# Estimates from a network trained on simulations for known or invented materials (not simulated directly)

- AlGe3N5 (P63/mmc), In on N's site: ML-r2SCAN with HSE06 band edges (remark: further charges may be stable) (+/0) thermodynamic transition level above the valence band edge 1.86 eV
- Na2CrBiOF5 (F-43m): ML-DFT-r2SCAN static εr 12.2
- Cs2LiAl3F12 (R-3m), oxygen on the fluorine site (OF): ML-DFT-HSE06 (remark: further charges may be stable) (+/0) thermodynamic transition level above the valence band edge 1.52 eV
- bilayer Sr2FeO3Br: ML-r2SCAN+rVV10 (remark: this method failed a lab check) ideal work of separation 0.324 J/m^2